| formula | space group | functional | result |
|---|---|---|---|
| Y4HfZr3N4 | P4/mmm | ML-DFT (PBEsol) | shear elastic modulus 76 GPa |
| CsDy6Bi2O15 | R-3 | ML-r²SCAN+rVV10 | B0 131 GPa |